## tetragonal C₈H₉MnF₈Cs₄Sb (#129)
ML-r2SCAN+rVV10 results
mh* (ab plane): 13 m₀

## hexagonal B₁₀O₉N₄ (#189)
ML-DFT-r2SCAN results
mh* (ab plane): 3 m₀

## rhombohedral Ga₂Zn₂Se₅ (#160)
ML-r2SCAN+rVV10 results
mh* (ab plane): 0.5 m₀

## trigonal SrTlAsCl₆ (#149)
ML-r2SCAN+rVV10 results
mh* (ab plane): 1.1 m₀

## tetragonal Bi₂Ni₂HfMg (#122)
ML-DFT-r2SCAN results
mh* (ab plane): 0.3 m₀

## trigonal CuSrNaF₆ (#149)
ML-DFT-r2SCAN results
mh* (ab plane): 26 m₀

## rhombohedral MnAg₃Sb₃S₈ (#166)
ML-DFT-r2SCAN results
mh* (ab plane): 0.5 m₀

## tetragonal PuCs₄S₅ (#87)
ML-DFT-r2SCAN results
mh* (ab plane): 6 m₀

## tetragonal MnGd₂O₂S₂ (#115)
ML-DFT-r2SCAN results
mh* (ab plane): 1.7 m₀

## CaZn(SO4)2 (R-3)
ML-DFT-r2SCAN results
mh* (ab plane): 3.0 m₀

## rhombohedral Bi₄Te₃O₃ (#160)
ML-r2SCAN+rVV10 results
mh* (ab plane): 0.5 m₀

## rhombohedral NiCdBr₄ (#166)
ML-r2SCAN+U+rVV10 results
mh* (ab plane): 1.5 m₀

## tetragonal TlGeSbO₆ (#86)
ML-DFT-r2SCAN results
mh* (ab plane): 5 m₀

## trigonal VAlGaF₆ (#149)
ML-r2SCAN+U results
mh* (ab plane): 31 m₀

## tetragonal GeSe (#129)
ML-r2SCAN+rVV10 results
mh* (ab plane): 0.14 m₀

## rhombohedral La₄B₆O₁₅ (#146)
ML-DFT-r2SCAN results
mh* (ab plane): 8 m₀

## Tl2Sn(AsO4)2 (P-3)
ML-DFT-r2SCAN results
mh* (ab plane): 5 m₀

## rhombohedral SrAg₂C₂O₆ (#148)
ML-DFT-r2SCAN results
mh* (ab plane): 4 m₀

## Li2AlGaS4 (I-4)
ML-DFT-r2SCAN results
mh* (ab plane): 1.3 m₀

## Ag3CuIn4Te8 (P-4)
ML-r2SCAN+rVV10 results
mh* (ab plane): 0.6 m₀

## trigonal BaAlInF₆ (#149)
ML-r2SCAN+U results
mh* (ab plane): 3.0 m₀

## trigonal Nb₃CsO₈ (#164)
ML-r2SCAN+U results
mh* (ab plane): 3 m₀

## hexagonal CrBeLa₃S₇ (#173)
ML-DFT-r2SCAN results
mh* (ab plane): 1.9 m₀

## hexagonal FrGe₄O₆Br (#191)
ML-r2SCAN+rVV10 results
mh* (ab plane): 1.4 m₀

## rhombohedral SrZrB₂O₆ (#148)
ML-DFT-r2SCAN results
mh* (ab plane): 2.0 m₀

## rhombohedral Cd₄MgTe₅ (#160)
ML-r2SCAN+rVV10 results
mh* (ab plane): 0.6 m₀

## rhombohedral NbLiO₃ (#161)
ML-DFT-r2SCAN results
mh* (ab plane): 2.7 m₀

## trigonal HfNaLiCl₆ (#163)
ML-DFT-r2SCAN results
mh* (ab plane): 11 m₀

## tetragonal Cd₆Zn₄Mg₂Cs₃P₉ (#99)
ML-r2SCAN+rVV10 results
mh* (ab plane): 0.5 m₀

## trigonal PaZn₂K₃O₆ (#164)
ML-DFT-r2SCAN results
mh* (ab plane): 1.5 m₀

## SrMgSbI (R-3m)
ML-r2SCAN+rVV10 results
mh* (ab plane): 0.7 m₀

## SrNiZn2O4 (I-42m)
ML-DFT-r2SCAN results
mh* (ab plane): 2.0 m₀